Approximate values from a learned model for known or invented materials (not simulated directly):

We ran ML-r2SCAN meta-GGA on Nb3W3Ge4 (space group Amm2) and found that its absorption cross section per unit volume of a small sphere in water from 700 to 1350 nm is 4.39 μm²/μm³.
We ran ML-r2SCAN meta-GGA on Pd23Tl7Ta2 (space group #44) and found that its absorption cross section per unit volume of a small sphere in water from 700 to 1350 nm is 3.72 μm²/μm³.
We ran ML-r2SCAN meta-GGA on orthorhombic Co2P and found that its absorption cross section per unit volume of a small sphere in water from 700 to 1350 nm is 3.37 μm²/μm³.
When RhCo3Ti4 (space group #166) is calculated with ML-r2SCAN meta-GGA, the absorption cross section per unit volume of a small sphere in water from 700 to 1350 nm is 5.77 μm²/μm³.
When HfMg4Fe (space group Cmmm) is calculated with ML-r2SCAN meta-GGA, the absorption cross section per unit volume of a small sphere in water from 700 to 1350 nm is 4.07 μm²/μm³.
When ScMg2Zr2 (space group I4/mmm) is calculated with ML-r2SCAN meta-GGA, the absorption cross section per unit volume of a small sphere in water from 700 to 1350 nm is 4.26 μm²/μm³.
When AsPd2RuPt4Au (space group #12) is calculated with ML-r2SCAN meta-GGA, the absorption cross section per unit volume of a small sphere in water from 700 to 1350 nm is 2.87 μm²/μm³.
We ran ML-r2SCAN meta-GGA on Sn4FeY (space group #71) and found that its absorption cross section per unit volume of a small sphere in water from 700 to 1350 nm is 3.79 μm²/μm³.